Estimates for ideal, clean interfaces

1. hexagonal ScB2(10-11) grown on cubic NaBr(100): ML-r2SCAN+rVV10 (remark: this method failed a lab check: work of separation) work of separation (WoS) 0.49 J/m^2
2. rhombohedral Sb2TeSe2(0001) grown on rhombohedral KPrO2(0001): ML-r2SCAN+rVV10 work of separation (WoS) 0.36 J/m^2
3. cubic V3Sn(111) grown on β-W(111): ML-r2SCAN+rVV10 work of separation (WoS) 6.27 J/m^2
4. V(110) on a pseudobrookite-type Ta3N5(011) substrate: ML-r2SCAN+rVV10 (remark: this method failed its lab check) interfacial cleavage energy 3.61 J/m^2
5. hexagonal Cr2AlC(10-10) grown on trigonal MgI2(0001): ML-r2SCAN+rVV10 (remark: this method failed a lab check: work of separation) work of separation (WoS) 0.23 J/m^2
6. hexagonal LaGa2(10-12) grown on cuprite Cu2O(110): ML-r2SCAN+rVV10 (remark: this method failed a lab check: work of separation) work of separation (WoS) 2.77 J/m^2
7. hexagonal YCu5(10-10) grown on tetragonal MnF2(100): ML-r2SCAN+rVV10 (remark: this method failed a lab check: work of separation) work of separation (WoS) 1.95 J/m^2
8. fcc Ni(100) grown on tetragonal Sn(100): ML-r2SCAN+rVV10 work of separation (WoS) 3.08 J/m^2
9. rhombohedral Ni3C(01-12) grown on rhombohedral Bi4Te3(10-14): ML-r2SCAN+rVV10 (remark: this method failed a lab check: work of separation) work of separation (WoS) 2.55 J/m^2
10. Fm-3m NiSi2(111) on Fm-3m PbS(111): ML-r2SCAN+rVV10 (remark: this method failed a lab check: work of separation) work of separation (WoS) 0.51 J/m^2
11. Fm-3m Co(111) on R-3c Ti2O3(11-20): ML-r2SCAN+rVV10 work of separation (WoS) 2.63 J/m^2
12. Fm-3m ErSb(100) on I4/m Ba2CaWO6(110): ML-r2SCAN+rVV10 (remark: this method failed a lab check: work of separation) work of separation (WoS) 1.32 J/m^2